Estimates, from a fitted model

For each compound: ML-estimated refractive index; ML-estimated α_L [10⁻⁶/K]; ML-estimated shear modulus G [GPa]; ML-estimated forbidden gap [eV]
Mg3N2O12Si6 (space group P-3, #147) = 1.63 6.1 61 6.86
Cu3F27K5Mg2Ti3 = 1.47 15 27.3 3.47
CsLiO7P2Sr = 1.58 20 23.9 7.15
CaMo2Rb2Se8 (space group C2/c, #15) = 2.61 25 8.4 1.45
SeH4LiF3 (space group Pm-3m) = 1.52 30 11.1 5.43
RbFe6SiPO14 = 2.06 9 49.6 2.31
AuF10SrTa = 1.47 19 12.2 3.74
In2Lu2Na2O10Te = 1.91 12 64 3.75
Cl2O3Pb2Si = 2.03 18 18.3 4.06